Estimates, from a fitted model

Columns: ML-estimated resistivity [μΩ cm]; ML-estimated shear modulus [GPa]
ZrNi₂Mn₂Ga 132 63
PdCuSe₂ 119 19.2
TiCuSi 84 84
LuFe₂B₂C 88 88
Mn₂Sn₀.₇Ge₀.₃C 116 65
Yb7Ni2Te2 (space group Imm2) 103 21.9
Ti₂Sn₅ 58 49.0
NaAl₀.₉₇Ga₀.₀₃Ge 1169 21.4
W₃Ge 29.1 148
B₆Ir₁₂Dy 79 100
CaLi 8.4 5.8
Mn₀.₅₆₈₄Cu₁.₄₅As₀.₉₇Rh₀.₀₁₁₆ 150 30.6
FeCo1.5Cr0.5Se4 492 36.4
Si9Rh2 83 78
ZrTi₀.₀₅V₁.₉₅ 86 25.2
Lu₄C₅ 78 87
Mn₂.₇₆₃₆Cr₀.₁₇₆₄Ge 274 60
SbP 82 28.2
TiC0.7736Au0.1934 (space group Fm-3m) 56 114
CuP 34.6 45.2
IrVSi 258 110
Ta₀.₉₈Nb₀.₀₂ 15.1 68
Os2As (space group P4/nmm) 114 104
C2Hf0.7Zr0.3Al 58 150
HfSnS 39.9 65
Y₃Al₃GaOs₆ 116 73
PtIrO₂ 9.8 79
N₃Ti₅ 69 117
Eu4HoGa2Si6Ir2 149 52
NaAl₀.₉₉Ga₀.₀₁Si 1905 22.8
TbLu₆Ge₆ (space group P6/mmm) 79 55
Gd₉Y₂Al₆Si₂C₃ 159 47.7